Neither calculated nor measured, every value below is a machine-learned model's estimate of what the named method would find. Some random noise has been added.

The estimated HSE06 data give the binding energy (positive if they attract) (between neutral defects) for a complex of a nickel-on-germanium substitution and a fluorine-on-silicon substitution in zinc-blende GeSi (ordered alloy) as 1.7 eV.
Checked the estimated r²SCAN interfacial work of separation for copper(111) on TaN-terminated ε-TaN-type tantalum nitride (11-21) with 4.3 atoms/nm² of P where the two meet (remark: not checked against measurements) and got 2.24 J m-2.
Within the estimated HSE06 approximation, the binding energy of the complex (isolated defects minus complex) for neutral pair from neutral constituents for a vacancy of Zn next to interstitial Na in zinc-blende ZnS (F-43m) takes the value about 5.07 eV.
For Be(Si)-Va(Si) in silicon-I, we find the estimated HSE06 binding energy E_b for neutral defects (energy cost of separating the pair) to be about 1.5 eV.
